Task: estimate the ML-DFT-r2SCAN result for orthorhombic Ag₂HfGeO₅ (space group Pbcn).
Answer: E_form -1.9 eV atom⁻¹

Task: estimate the ML-DFT-r2SCAN result for Nb5Cr10Sn2Ir12Au (space group Pbam).
Answer: E_form -0.4 eV atom⁻¹

Task: estimate the ML-DFT-r2SCAN result for rhombohedral Ti₁₂Bi₂Sb₄Pt₃ (space group R3m).
Answer: E_form -0.6 eV atom⁻¹

Q: What does ML-DFT-r2SCAN give for tetragonal Mg₁₂ScIn₇Au₄ (space group I4/mmm)?
A: The E_form is -0.3 eV atom⁻¹.